Approximate values: calculated results with some random noise added.

Going by approximate r²SCAN+rVV10, the work of separation for Cu(001) in contact with Al2SiO5(101) (andalusite structure) (remark: this method failed a lab check: a work of adhesion's change between two substrates) should be 0.78 J/m².
The approximate r²SCAN+rVV10 work of separation for tetragonal In(110)/tetragonal Sr3SiO5(101) (remark: this method failed a lab check: work of separation) is about 1.0 J/m².
Going by approximate r²SCAN+rVV10, the work of separation for tetragonal HgCdTe2(001) [zincblende (100)]/orthorhombic Ca2Si(100) should be about 1.17 J/m².
The approximate r²SCAN+rVV10 work of separation for Re(0001) on YOF(0001) (rhombohedral oxyfluoride structure) (remark: this method failed a lab check: a work of adhesion's change between two substrates) is about 0.70 J/m².
At the approximate r²SCAN+rVV10 level, the work of separation for CuZn(110) in contact with Al-terminated AlB2(0001) (aluminium diboride structure) is about 2.66 J/m².
For the work of separation for tetragonal MgGeP2(100)/hexagonal GaN(11-20), the approximate r²SCAN+rVV10 value is about 1.6 J/m².
